Machine-learned estimates follow: all values approximate what the named method would give, and none is a calculation or measurement. Some random noise has been added.

This section concerns a pair made of an Au substitutional and a S substitutional (Au_Ge–S_Ge) in germanium, whose E_bind for neutral defects (> 0 is attractive) in ML-HSE is about 1.8 eV.
For reference, the ML-HSE interstitial-to-cluster binding energy for diamond-cubic Ge containing an interstitial Ta atom attached to a vacant site bordered by one Se in substitutional positions (remark: all defects neutral) is 3.2 eV.
For the segregation energy (best interface site versus semiconductor bulk, negative values favour pile-up) of YRh$_2$ on Si(001) with Ga on the Si sublattice at the interface (remark: an idealized interface), ML-r²SCAN yields about -1.19 eV.
The binding energy (positive if they attract) (between neutral defects) that ML-HSE assigns to a Br–vacancy defect pair (Br_O–v_Ge) in tetragonal GeO2 is 7.6 eV.
For the Ni(111)/tetragonal zirconia-structured ZrO$_2$(101) boundary decorated with Zr at 0.22 monolayer coverage (remark: not checked against measurements), we find the ML-r²SCAN interfacial work of separation to be 1.3 J/m².
If you need the interface segregation energy (lowest-energy interface site minus semiconductor bulk site) for an extra Cl atom between lattice sites at the interface of Si(001) with an overlayer of a-Tb$_2$O$_3$ (remark: an idealized interface; a learned potential made the glass), ML-r²SCAN gives -7.6 eV.
